Estimates from a network trained on simulations for materials that may not exist

crystal & space group & system & theory & remark & result \\
\hline
P42/mnm TiO2(100) on P21/m HfSe3(001), fit 2 & - & - & ML-r²SCAN+rVV10 with HSE06 band edges & - & valence band offset of the film with respect to the substrate -2.4 eV \\
CoSnSi2 & Pmmn & - & ML-r²SCAN & - & predicted Eg 0.0 eV \\
Sb3Sr in contact with a-HfO2 & - & - & ML-r²SCAN & a learned potential made the glass; this method failed a lab check & effective work function (EWF) 3.7 eV \\
HfMg6Ag6O11 & C2 & - & ML-r²SCAN & - & modulus of rigidity (G) 47 GPa \\
amorphous Zr40Mg29Co17H14 at 2.698 g/cm³ & - & - & ML-r²SCAN+rVV10 & a learned potential made the glass & formation energy per atom 0.1 eV per atom \\
ordered ZnTe0.25S0.75 & R3m, #160 & Zn vacancy migration, ion charge: 2, path: the easiest & ML-HSE06 on a learned potential's paths & - & activation energy for migration 1.1 eV \\
amorphous Te21.7Al10.2Ti3.2O65 & - & - & ML-r²SCAN+rVV10 & a learned potential made the glass & formation energy per atom -1.8 eV per atom \\
Cd4SiSe6 & Cc, #9 & - & ML-r²SCAN+rVV10 & - & formation energy -0.6 eV per atom \\
ZrFeTe3 homobilayer & - & - & ML-r²SCAN+rVV10 & this method failed a lab check & reversible work of separation per unit interface area 0.32 J m-2 \\
film of LiAlSi(100) on rhombohedral BaTiO3(11-20) & - & - & ML-r²SCAN+rVV10 & this method failed a lab check & work of separation (WoS) 1.5 J m-2 \\
Y5BiSb4 & I4/m & (130) surface & ML-RPBE & - & RPBE adsorption energy of N 0.6 eV \\
1L antimonene/TaN(100) interface & - & - & ML-r²SCAN+rVV10 with HSE06 band edges & this method failed a lab check & Ec − EF at the interface 0.8 eV \\
Bi4PtTl2Se8 & Cm, #8 & (130) facet & ML-r²SCAN+rVV10 & - & surface energy σ 0.4 J m-2 \\
Cd2MnGe3As6 & I-42d, #122 & temperature: 300 & ML-r²SCAN+rVV10 & - & κL (avg., isotopically pure, 300 K, r2SCAN-BTE) 6 W m⁻¹ K⁻¹ \\
Rb2S(110)/Si(111) & - & - & ML-r²SCAN+rVV10 with HSE06 band edges & - & valence band offset of the film with respect to the substrate -2.0 eV \\
VKN2 & Cmce, #64 & (010) facet & ML-r²SCAN & - & valence band maximum below the vacuum level 3.0 eV \\